Estimates from a network trained on simulations:

formula  symmetry  system  theory  defect formation enthalpy ΔH$_f$ [eV]
Ba4Na3InF14  Pnnm  neutral Na vacancy, Na-rich  ML-r²SCAN  6.7